Task: estimate the ML-r2SCAN with spin–orbit coupling result for NaSr2Li3Sb2H2 (P1, #1).
Answer: r2SCAN-calculated gap including spin-orbit effects 1.58 eV

Q: What does ML-r2SCAN with spin–orbit coupling give for Na2SrZn2Se4 (C2/m)?
A: The r2SCAN-calculated gap including spin-orbit effects is 2.01 eV.

Task: estimate the ML-r2SCAN with spin–orbit coupling result for thallium tetrafluoroaluminate (TlAlF4) (C2/c, #15).
Answer: r2SCAN-calculated gap including spin-orbit effects 4.63 eV

Task: estimate the ML-r2SCAN with spin–orbit coupling result for Sn(HPO3)2 (P-3).
Answer: r2SCAN-calculated gap including spin-orbit effects 5.09 eV